Surrogate-model predictions (not first-principles results).

Within ML-r2SCAN, the a-HfO2–CdHf interface, with 4.5 interfacial O atoms per nm² (remark: a learned potential made the glass) is found to have an unrelaxed work of separation of 3.59 J/m^2.
Within ML-r2SCAN+rVV10, MoRuSe2S2(0001) surface [P-3m1] is found to have an ionization potential (IP) of 5.45 eV.